Estimated by a model fitted to DFT

Calculations on the LaCu2 (10-11)/LaSeF (10-12) interface with ML-predicted r2SCAN+rVV10 (remark: this method failed a lab check: work of separation) yield a work of separation of 1.53 J/m². Calculations on the tetragonal MoO2 (001)/rhombohedral Al2O3 (01-12) interface with ML-predicted r2SCAN+rVV10 (remark: this method failed a lab check: work of separation) yield a work of separation of 2.83 J/m². Calculations on the Li (110)/Ir4Si5 (10-1) interface with ML-predicted r2SCAN+rVV10 yield a work of separation of 2.46 J/m². Calculations on Fd-3m MgAl2O4(110) on P-4m2 AlGaAs2(100) [zincblende (110)] with ML-predicted r2SCAN+rVV10 yield a work of separation of 1.6 J/m². With ML-predicted r2SCAN+rVV10, we obtain for the Ti5Se4 (100)/Sr2PdO3 (001) interface (remark: this method failed a lab check: work of separation) a work of separation of 0.27 J/m². With ML-predicted r2SCAN+rVV10, we obtain for the MgCu2 (100)/LiCl (100) interface (remark: this method failed a lab check: work of separation) a work of separation of 0.46 J/m². With ML-predicted r2SCAN+rVV10, we obtain for the PaAs2 (001)/Nb2AlC (0001) interface a work of separation of 3.26 J/m². Calculations on the LaMg (110)/KO (110) interface with ML-predicted r2SCAN+rVV10 (remark: this method failed a lab check: work of separation) yield a work of separation of 0.84 J/m². With ML-predicted r2SCAN+rVV10, we obtain for Ru (0001) deposited on berlinite-type GaPO4 (01−12) (remark: this method failed a lab check: a work of adhesion's change between two substrates) a work of separation of 1.3 J/m². With ML-predicted r2SCAN+rVV10, we obtain for the Nb (110)/Ca4P2O (101) interface (remark: this method failed a lab check: work of separation) a work of separation of 1.83 J/m². Calculations on Pnma Cr3C2(001) on Pnma MgB4(001) with ML-predicted r2SCAN+rVV10 (remark: this method failed a lab check: work of separation) yield a work of separation of 4.85 J/m². Calculations on the PdSb2 (111)/ZrCl2 (0001) interface with ML-predicted r2SCAN+rVV10 (remark: this method failed a lab check: work of separation) yield a work of separation of 0.29 J/m².